Neither calculated nor measured, every value below is a machine-learned model's estimate of what the named method would find. Some random noise has been added.

Note on one In atom in place of a host Ge atom with substitutional Mg on the Ge site as its nearest neighbour in germanium: defect binding energy (pair and separate parts all uncharged, positive means bound) with surrogate HSE06 is 0.71 eV.
Method: surrogate HSE06; property: interstitial trapping energy; structure: Fe at an interstitial site trapped by a monovacancy with four Bi substituted in its first shell in Si (remark: all defects neutral); value: 0.9 eV.
With exchange and correlation described by surrogate HSE06, the binding energy (separated minus paired, all defects neutral) for the 1NN complex of the Bi_Si substitutional defect with the Fe_Ge substitutional defect in SiGe is about 1.6 eV.
The short answer is that the surrogate HSE06 binding energy (separated minus paired, all defects neutral) for the nearest-neighbour pair of S at an interstitial site and F occupying one Ge site in Ge is about 2.8 eV.
Result for the Cl_i defect trapped by the Zn4V complex in germanium, surrogate HSE06 level, attachment energy (one extra neutral interstitial joining a neutral cluster, positive if bound): 5.4 eV.
As for vanadium at an interstitial site immediately neighbouring an extra Ru atom between lattice sites in Ge, the pair stabilization energy (energy saved by combining two neutral defects into a neutral complex) with surrogate HSE06 comes out at about 1.7 eV.
Density functional theory with surrogate HSE06 puts the pair stabilization energy (energy saved by combining two neutral defects into a neutral complex) for the O_Si substitutional defect next to an interstitial O atom in SiGe, ordered as zinc blende (the real alloy is random) at 1.7 eV.
Entry for Fe at an interstitial site held at a vacancy decorated with four Zn on adjacent substitutional sites in Si (Fd-3m): surrogate HSE06 trap binding energy (last interstitial only, all species neutral, positive if trapped) = about 2.2 eV.
Going by surrogate HSE06, the attachment energy (one extra neutral interstitial joining a neutral cluster, positive if bound) for one Cu atom in an interstitial position held at a vacancy decorated with two Sn on adjacent substitutional sites in Si (Fd-3m) should be 2.8 eV.
Entry for the NAl3V cluster in Ge (Fd-3m): surrogate HSE06 total binding energy (neutral cluster relative to all its separate neutral parts, positive if bound) = about 2.6 eV.
